crystal  functional  interface energy [J/m²]
GaSb (110)/BaGe interface  ML-r2SCAN meta-GGA  -0.37
BP (110)/RhSi interface  ML-r2SCAN meta-GGA  1.88
YRh2 on InGaAs2(001)  ML-r2SCAN meta-GGA  0.05
In₂AsP (001)/GdSi interface  ML-r2SCAN meta-GGA  -0.51
c-BN (110)/Zr₃Si₂ interface  ML-r2SCAN meta-GGA  3.27
InAlP₂ (001)/PtSi interface  ML-r2SCAN meta-GGA  0.70
Cd₂SeTe (001)/Ni₃Ga interface  ML-r2SCAN meta-GGA  1.04
PdCu on AlN(000-1)  ML-r2SCAN meta-GGA  2.00
ZnTe (001)/NiSi interface  ML-r2SCAN meta-GGA  1.44
Si (001)/Er₅Si₃ interface, with interfacial Sb  ML-r2SCAN meta-GGA  0.47
Si (110)/Ti₂Pd₃ interface  ML-r2SCAN meta-GGA  0.01
CdS (0001)/MgIr₂ interface  ML-r2SCAN meta-GGA  0.25
AlGaAs₂ (001)/TaC interface  ML-r2SCAN meta-GGA  1.29
FeSn on GaSb(001)  ML-r2SCAN meta-GGA  1.30
ZnSe (001)/NiGa interface  ML-r2SCAN meta-GGA  1.04
Si (110)/PtGa₂ interface  ML-r2SCAN meta-GGA  0.70
Ge (110)/Nb₂Se₃ interface  ML-r2SCAN meta-GGA  0.88
AlSb (110)/Hf interface  ML-r2SCAN meta-GGA  0.35
CdSe (0001)/HfSi₂ interface  ML-r2SCAN meta-GGA  -0.47
Si (111)/YCu₂ interface, with interfacial Al  ML-r2SCAN meta-GGA  -0.30
AlGaN₂ (10-10)/CrB interface  ML-r2SCAN meta-GGA  3.09
BAs (110)/VIr₃ interface  ML-r2SCAN meta-GGA  1.60
SiGe (110)/ScPt₃ interface  ML-r2SCAN meta-GGA  -0.07
α-Ga₂O₃ (0001)/LaGa₂ interface  ML-r2SCAN meta-GGA  -1.16
Si (001)/RhBi interface, with interfacial P  ML-r2SCAN meta-GGA  -0.44
Os on Ga2AsP(001)  ML-r2SCAN meta-GGA  1.93
ZrNi2Ga on Si(111)  ML-r2SCAN meta-GGA  -0.22
AlP (001)/EuSi₂ interface  ML-r2SCAN meta-GGA  0.26
Ge (001)/PdCu interface  ML-r2SCAN meta-GGA  -0.34
InP (001)/Ta₂Co interface  ML-r2SCAN meta-GGA  0.18
NbS on CdTe(110)  ML-r2SCAN meta-GGA  0.20
NiSb2 on ZnTe(001)  ML-r2SCAN meta-GGA  0.85